Estimates, from a fitted model

# ML-estimated volume per atom V₀ [Å³]; ML-estimated formation enthalpy [eV/atom]
LiH₅SC₃O₂ is 10.61 -0.59
Mo₂Ga₆Se₄I₄Cl₅ is 28.1 -0.88
FeAgPSe2 is 20.2 -0.27
PdRb₂NaF₅ is 16.94 -2.54
Ag₂Te₄P₂H₁₀O is 17.16 -0.17
AuNa₃O₃ is 14.35 -1.25
CdKC₃O₃P₃ is 19.07 -0.69
Sr2YRhO6 is 13.62 -2.62
FeH₂C₂O₆ is 9.82 -1.38
CrLaS (space group #129) is 21.3 -1.38
Ni₁₀MnP₄ (space group #62) is 11.26 -0.48
NaSr2InF8 is 14.40 -3.56
ScB₇ is 8.84 -0.34
Al₂Ta₂CaO₈F₂ is 12.12 -3.40
Eu₂S₄O₁₁ is 14.73 -2.05
V₃PIr is 13.25 -0.68
Sr7Ir6H21 is 11.97 -0.58
WNbCa₂O₆ is 12.08 -2.89
NaO₉SrV₃ is 14.54 -2.59
AlSrBaF₇ (space group #13) is 14.16 -4.12
Ag₅InTiSe₃O₃ is 18.23 -0.90
K₃LiSe₂O₈ is 15.80 -1.64
Fe₁.₇Sb₀.₃YO₄Cl is 14.45 -2.32
Mg₂InHf is 21.2 -0.19